Estimated by a model fitted to DFT

HfO2 (Pca21), interstitial Fe diffusion, polar orthorhombic, charge +3 / ML-estimated r2SCAN / long-range migration barrier 2.89 eV
4H-SiC (P63mc), single Cl atom replacing C and one Cl atom in place of a host C atom on neighbouring sites / surrogate HSE06 (remark: shallow levels aren't counted) / transition level above valence band (+1/0) 2.39 eV